Predictions of a model fitted to DFT for materials that may not exist.

SrCu2Ga (space group P63/mmc) by ML-r2SCAN => estimated band gap 0.00 eV
KTlTe (space group Pnma), (010) surface by ML-r²SCAN+rVV10 => ionization energy 4.00 eV